| crystal | symmetry | theory | Young's modulus (Y) [GPa] |
|---|---|---|---|
| Ag12ZnSn3 | R3c | ML-r²SCAN | 58 |